Estimated by a model fitted to DFT

When Pnma TiSi(110) on Cmcm SnSe(111) is calculated with ML-predicted r2SCAN+rVV10 (remark: this method failed a lab check: work of separation), the ideal work of separation is 1.4 J m⁻².

We ran ML-predicted r2SCAN+rVV10 on a W (100) (Pm-3n)/Na (110) (Im-3m) stack and found that its ideal work of separation is 1.7 J m⁻².

When a ScRh3 (110) (Pm-3m)/GaAs (110) (F-43m) stack is calculated with ML-predicted r2SCAN+rVV10 (remark: this method failed a lab check: work of separation), the ideal work of separation is 3.1 J m⁻².

When the interface between Sb (0001) and LiYF4 (112) is calculated with ML-predicted r2SCAN+rVV10 (remark: this method failed a lab check: a work of adhesion's change between two substrates), the ideal work of separation is 0.2 J m⁻².

When a Co (100) (Fm-3m)/Fe2B (211) (I4/mcm) stack is calculated with ML-predicted r2SCAN+rVV10, the ideal work of separation is 4.7 J m⁻².

When R-3m Cs2O(0001) on F-43m AlAs(111)B is calculated with ML-predicted r2SCAN+rVV10, the ideal work of separation is 0.5 J m⁻².

We ran ML-predicted r2SCAN+rVV10 on an Ag2F (01-11) (P-3m1)/KErS2 (10-14) (R-3m) stack (remark: this method failed a lab check: work of separation) and found that its ideal work of separation is 0.9 J m⁻².

When P42/mnm MoO2(001) on P42/mnm MnF2(100) is calculated with ML-predicted r2SCAN+rVV10 (remark: this method failed a lab check: work of separation), the ideal work of separation is 1.4 J m⁻².

When a KTaO3 (110) (Pm-3m)/Ba3V2O8 (01-12) (R-3m) stack is calculated with ML-predicted r2SCAN+rVV10, the ideal work of separation is 1.1 J m⁻².

We ran ML-predicted r2SCAN+rVV10 on Pm-3m HoHg(110) on I-4 Ni3P(110) and found that its ideal work of separation is 2.7 J m⁻².

We ran ML-predicted r2SCAN+rVV10 on a Ru (10-11) (P63/mmc)/In (001) (I4/mmm) stack and found that its ideal work of separation is 2.9 J m⁻².

We ran ML-predicted r2SCAN+rVV10 on a Co2FeAl (100) (Fm-3m)/TiAl3 (001) (I4/mmm) stack and found that its ideal work of separation is 5.6 J m⁻².